A fitted model's guesses for possibly hypothetical materials (not simulated directly):

[ML-RPBE] CoRh3 intermetallic [Pm-3m], (111) facet: DFT (RPBE) adsorption energy for N* = -0.24 eV
[ML-r2SCAN+U on a learned potential's paths] barium bismuth titanium oxide (BaBi4Ti4O15) [Cm], V_Bi migration, ion charge: 2, path: the easiest: Em = 2.49 eV
[ML-HSE06] amorphous silicon tantalum strontium oxide (Si0.52Ta0.39Sr0.09O2.105) (remark: a learned potential made the glass): predicted band gap including tail states = 5.05 eV
[ML-HSE06] copper iridium sulfide (CuIr2S4) [Fd-3m]: predicted band gap = 0.00 eV